Approximate values: calculated results with some random noise added.

In the case of sample 13 of Si0.5Ge0.5 contacted by amorphous Ti0.50(Si,Ge)0.50 with the Si atom at site 1 of plane 5 (adjacent to 3 Ge and 1 Si) replaced by Sb, the segregation energy from the bulk from approximate r2SCAN (VASP, relaxed) is about -0.78 eV.
We consider the V_N–Zn_Ga pair in gallium mononitride, for which the approximate HSE06 binding energy (positive if they attract) (between neutral defects) is 4.5 eV.
The predicted work of separation for the Ca4P2O(101)/Mg2Sn(111) interface, using approximate r2SCAN+rVV10, is about 1.2 J/m².
Approximate HSE06 | H in an interfacial interstitial site of the Si0.75Ge0.25/Si(001) heterostructure (sheet concentration of 1.69×10¹⁴ atoms/cm²) (remark: the alloy is an ordered stand-in) | segregation energy (from the interior of Si) | about -0.03 eV
The electron barrier from the lower sheet into the upper that approximate r2SCAN+rVV10 with HSE06 band edges assigns to phosphorene/MgAl2S4 bilayer is about -0.91 eV.
Property: segregation energy per defect; system: a (10-11) grain boundary in Ru with O for its tight atom; approximate r2SCAN (VASP, on a learned potential's structure, cutoff ev: 450, mesh ang: 32, semicore: True) value: about -1.31 eV.
Based on approximate HSE06 with spin–orbit coupling, the hole barrier from the first layer into the second for MgSe/Hg0.375Zn0.625Se on InP(001) is estimated at -0.96 eV.
Our approximate HSE06 estimate of the metastable transition level below conduction band (+3/+2) for the C_O defect in rutile tin(IV) oxide is about 1.60 eV.
Within the approximate HSE06 approximation, the binding energy (positive if they attract) (between neutral defects) for the H_i–La_Zr pair in zircon (ZrSiO4) takes the value about 5.57 eV.
Based on approximate r2SCAN with HSE06 band edges, the hole barrier for the interface between W and AlGaAs2(110) (remark: this method failed a lab check: a barrier's change between two contacts on one III–V crystal; this method failed a lab check: a barrier's change between two nitrides or other such compounds on Si or Ge) is estimated at 0.7 eV.
For the top of the highest hop in which the guest moves for diffusion of cobalt-site niobium via cobalt vacancies in cobalt metal (P6_3/mmc, hcp), the approximate r2SCAN value is 0.46 eV.
Method: approximate r2SCAN; property: free energy of segregation to grain boundaries; structure: antimony in aluminum at 400 K; value: -0.63 eV.
Approximate HSE06 puts the metastable transition level above valence band (+4/+3) for the Li_i–S_O pair in baddeleyite-type hafnium(IV) oxide (remark: a level of S_O–Li_i may be missing) at 1.5 eV.
Using approximate r2SCAN+rVV10 with HSE06 band edges, we find that the electron barrier from the lower sheet into the upper for WSeS/Mo0.75W0.25S2 bilayer is 0.33 eV.
For a system consisting of a Σ11(113) grain boundary in Rh with B for its tight atom, the approximate r2SCAN segregation energy per defect is about -0.40 eV.
